Surrogate-model predictions

surrogate r2SCAN+rVV10 run on YPt3(100) (Pm-3m)/Ge(111) (Fd-3m) interface (remark: this method failed a lab check: work of separation) finished: separation work = 3 J/m2
surrogate r2SCAN+rVV10 run on Hf2Ge(101) (I4/mcm)/SrS(100) (Fm-3m) interface (remark: this method failed a lab check: work of separation) finished: separation work = 1.1 J/m2